Surrogate-model predictions

Co in P63/mmc, Ni migration by the vacancy mechanism, hcp, on Co's site, paired with a vacancy of Co | ML-estimated r²SCAN | migration barrier 0.82 eV
bixbyite O3Y2 in Ia-3, no. 206, Nb diffusing interstitially, charge state +5 | ML-r²SCAN | migration barrier 2.01 eV
zinc-blende InP in F-43m, no. 216, Al diffusing interstitially, charge state +3 | ML-r²SCAN | migration barrier 1.43 eV
ZrO2 in P42/nmc, W migration by the interstitial mechanism, tetragonal, charge +6 | ML-predicted HSE06 | migration barrier 3.27 eV
zinc-blende TeZn in F-43m, no. 216, Al diffusing interstitially, charge state +1 | ML-r²SCAN | migration barrier 1.03 eV
zinc-blende SZn in F-43m, no. 216, Ga diffusing interstitially, charge state +3 | ML-HSE06 | migration barrier 1.37 eV
tetragonal OSn in P4/nmm, no. 129, Si diffusing interstitially, charge state +4 | surrogate r²SCAN | migration barrier 1.42 eV
YOF in R-3m, La migration by the vacancy mechanism, rhombohedral, on Y's site, paired with a vacancy of Y, charge -3 | ML-predicted r²SCAN | migration barrier 3.16 eV